Pb3(BO3)2 (C2/m, #12) by ML-DFT (r2SCAN) -> me* 0.69 m_0
PbS in bilayer form by ML-r²SCAN+rVV10 (remark: this method failed a lab check) -> work of separation W_sep 0.388 J m-2